In place of calculations or measurements, all entries below give a machine-learned model's estimate of what the named method would yield. Some random noise has been added.

Modelling Ba on Si's site next to interstitial Mo in 4H-SiC (P63mc) with ML-predicted HSE, one finds that the binding energy (positive if they attract) (between neutral defects) is 3.8 eV.
Based on ML-predicted HSE, the binding energy (positive if they attract) (between neutral defects) for a Mn dopant on a Zn site next to a vanadium interstitial defect in wurtzite ZnO (P6$_3$mc) is estimated at about 2.58 eV.
In the case of the 1NN complex of chlorine occupying one Se site with one hydrogen atom in place of a host Se atom in single-layer WSe2 (remark: all defects neutral), the defect-defect binding energy from ML-predicted HSE is 1.6 eV.
Next is the Mn-Pd pair (Mn_Ga–Pd_Ga) in monoclinic Ga₂O₃, where ML-predicted HSE puts the Eb (energy released on pairing) for neutral pair from neutral constituents at 0.5 eV.
